Crystal & Space group & Theory & Remark & Result \\
\hline
Si0.6875Ge0.3125/Si0.90625Sn0.09375 on Si(110) & - & ML-HSE06 + SOC & this method failed a lab check & VBO (Si0.6875Ge0.3125 − Si0.90625Sn0.09375) -0.08 eV \\
amorphous Sb6Te23As71 & - & ML-r2SCAN+D3 & a learned potential made the glass & ΔE_form 0.10 eV per atom \\
LaNdSc4Si6Sn & P3 & ML-r2SCAN meta-GGA & 4f levels left out & estimated energy band gap 0.00 eV \\
lanthanum zirconium oxide (La2Zr2O7) & Fd-3m & ML-r2SCAN meta-GGA & without LO-TO splitting & maximum zone-center phonon frequency (no LO-TO splitting) 735 cm⁻¹ \\